{"formula": "Ba3Mg2Cu2Sb4", "sg": "P-3m1", "xc": "ML-r2SCAN+rVV10", "remark": "without LO-TO splitting", "top zone-centre optical mode [1/cm]": 252}
{"formula": "NaGaZrO4", "sg": "Pmc21, #26", "xc": "ML-r2SCAN", "remark": "without LO-TO splitting", "top zone-centre optical mode [1/cm]": 761}
{"formula": "Zr6ZnNiO14", "sg": "P-31c, #163", "xc": "ML-r2SCAN+U", "remark": "without LO-TO splitting", "top zone-centre optical mode [1/cm]": 718}
{"formula": "Ta3Ag15Sb2O20", "sg": "I213, #199", "xc": "ML-HSE06", "remark": "without LO-TO splitting", "top zone-centre optical mode [1/cm]": 799}
{"formula": "Nd4S3Br6", "sg": "C2/c, #15", "xc": "ML-r2SCAN+rVV10", "remark": "without LO-TO splitting", "top zone-centre optical mode [1/cm]": 317}
{"formula": "Cs11Sb3O13", "sg": "Pm, #6", "xc": "ML-r2SCAN", "remark": "without LO-TO splitting", "top zone-centre optical mode [1/cm]": 701}
{"formula": "Li7NbFe2O8", "sg": "Cc", "xc": "ML-r2SCAN+U", "remark": "without LO-TO splitting", "top zone-centre optical mode [1/cm]": 742}
{"formula": "TlYW2O8", "sg": "C2/c", "xc": "ML-r2SCAN+U", "remark": "without LO-TO splitting", "top zone-centre optical mode [1/cm]": 932}
{"formula": "Ba2HfSe2S2", "sg": "R-3m, #166", "xc": "ML-r2SCAN", "remark": "without LO-TO splitting", "top zone-centre optical mode [1/cm]": 333}
{"formula": "LaGdMg2O5", "sg": "Pnma, #62", "xc": "ML-r2SCAN", "remark": "without LO-TO splitting", "top zone-centre optical mode [1/cm]": 653}
{"formula": "Mg5Au4Ge", "sg": "C2/m, #12", "xc": "ML-r2SCAN", "remark": "without LO-TO splitting", "top zone-centre optical mode [1/cm]": 252}
{"formula": "Na2SO3", "sg": "P-3, #147", "xc": "ML-r2SCANh", "remark": "without LO-TO splitting", "top zone-centre optical mode [1/cm]": 1034}
{"formula": "ThSnPdS3", "sg": "P-1, #2", "xc": "ML-r2SCAN", "remark": "without LO-TO splitting", "top zone-centre optical mode [1/cm]": 336}
{"formula": "Ce6Cr2FeN9", "sg": "R-3m, #166", "xc": "ML-r2SCAN", "remark": "without LO-TO splitting", "top zone-centre optical mode [1/cm]": 624}
{"formula": "CsCuO2", "sg": "Cmcm, #63", "xc": "ML-r2SCAN", "remark": "without LO-TO splitting", "top zone-centre optical mode [1/cm]": 675}
{"formula": "TlY2W2O8(AsO4)", "sg": "C2/c", "xc": "ML-PBE0", "remark": "without LO-TO splitting", "top zone-centre optical mode [1/cm]": 996}
{"formula": "LiNbO3", "sg": "C2/c", "xc": "ML-r2SCAN+U", "remark": "without LO-TO splitting", "top zone-centre optical mode [1/cm]": 886}
{"formula": "MgSiSeO6", "sg": "Pc", "xc": "ML-r2SCAN", "remark": "without LO-TO splitting", "top zone-centre optical mode [1/cm]": 873}
{"formula": "KBaTiNbO6", "sg": "R3m", "xc": "ML-r2SCAN", "remark": "without LO-TO splitting", "top zone-centre optical mode [1/cm]": 823}
{"formula": "NdAgP4O12", "sg": "P21/c, #14", "xc": "ML-r2SCAN", "remark": "without LO-TO splitting", "top zone-centre optical mode [1/cm]": 1320}
{"formula": "NaMgP", "sg": "F-43m", "xc": "ML-r2SCAN+rVV10", "remark": "without LO-TO splitting", "top zone-centre optical mode [1/cm]": 292}
{"formula": "Sr4Ag3Zn", "sg": "Pmm2, #25", "xc": "ML-r2SCAN", "remark": "without LO-TO splitting", "top zone-centre optical mode [1/cm]": 147}
{"formula": "Ba3TeSe2", "sg": "P-3m1, #164", "xc": "ML-r2SCAN+rVV10", "remark": "without LO-TO splitting", "top zone-centre optical mode [1/cm]": 150}
{"formula": "Tl2RuCl6", "sg": "I4/mmm, #139", "xc": "ML-r2SCAN+rVV10", "remark": "without LO-TO splitting", "top zone-centre optical mode [1/cm]": 356}